A fitted model's guesses for possibly hypothetical materials

ML-r²SCAN run on Rh5Ir2Pt5 in C2/m finished: minimum plasma frequency = 6.14 eV
ML-r²SCAN run on Sc15Fe10Sn6Ge9 in Cmcm finished: minimum plasma frequency = 1.04 eV
ML-r2SCAN+rVV10 run on Cu3I4 in I4_1/amd finished: minimum plasma frequency = 1.30 eV
ML-r2SCAN+rVV10 run on Sc2BiS in R-3m finished: minimum plasma frequency = 2.63 eV
ML-r²SCAN run on Ta2Ti8AuC5 in P2_1/m finished: minimum plasma frequency = 1.63 eV
ML-r²SCAN run on NiPd5As in I-4c2 finished: minimum plasma frequency = 2.98 eV
ML-r²SCAN run on Sc5Ag12Al2 in C2/m finished: minimum plasma frequency = 2.47 eV
ML-r²SCAN run on Fe2Ca3Ni2 in C2/m finished: minimum plasma frequency = 1.73 eV
ML-r²SCAN run on SrMgCu2Si2 in P-3m1 finished: minimum plasma frequency = 4.00 eV
ML-r²SCAN run on Sc2Fe in C2/m finished: minimum plasma frequency = 1.28 eV
ML-r²SCAN run on SrNiGa6 in P4/mmm finished: minimum plasma frequency = 4.06 eV
ML-r²SCAN run on Zn2Rh9Ga in P4/mmm finished: minimum plasma frequency = 4.29 eV